At the ML-r2SCAN level, Hf solute in Au at 600 K shows a free energy of grain boundary segregation of -0.17 eV. According to an ML model of a dielectric-dependent hybrid + spin-orbit coupling, the Sr₀.₅Pb₀.₅ZrO₃/BiInO₃ heterojunction grown on YInO₃(001) (remark: this method failed a lab check) has a conduction band lineup (BiInO₃ measured from Sr₀.₅Pb₀.₅ZrO₃) of -0.77 eV.